ML estimates for materials that may not exist

Calculations on non-crystalline SiTiScON (30.4 at.% Si, 4.5 at.% Ti, 2.6 at.% Sc, 40 at.% O and 22.5 at.% N) with ML-DFT (r2SCAN) (remark: a learned potential made the glass) yield a formation energy of -2.2 eV/atom.